Estimated by a model fitted to DFT

At the surrogate r2SCAN+rVV10 level, palladium(111)/zinc(10$\bar{1}$0) shows a W$_{sep}$ of 3.84 J m-2.
According to surrogate r2SCAN+rVV10, R-3m PtCoO2(0001) on P6/mmm HfB2(11-20) has a W$_{sep}$ of 6.4 J m-2.
According to surrogate r2SCAN+rVV10, thulium(0001)/Y$_{4}$C$_{5}$(100) has a W$_{sep}$ of 2.27 J m-2.
At the surrogate r2SCAN+rVV10 level, Al(111) on CeO2(110) (fluorite structure) (remark: this method failed a lab check: a work of adhesion's change between two substrates) shows a W$_{sep}$ of 1.89 J m-2.
At the surrogate r2SCAN+rVV10 level, lanthanum bismuthide (100)/scandium chloride (0001) (remark: this method failed a lab check: work of separation) shows a W$_{sep}$ of 0.24 J m-2.
According to surrogate r2SCAN+rVV10, Pm-3m LaSn3(110) on Pnma SnSe(100) (remark: this method failed a lab check: work of separation) has a W$_{sep}$ of 0.78 J m-2.
According to surrogate r2SCAN+rVV10, tungsten disilicide (110)/RuGa$_{2}$(001) (remark: this method failed a lab check: work of separation) has a W$_{sep}$ of 4.49 J m-2.
According to surrogate r2SCAN+rVV10, RbSmO$_{2}$(0001)/antimony triiodide (0001) has a W$_{sep}$ of 0.33 J m-2.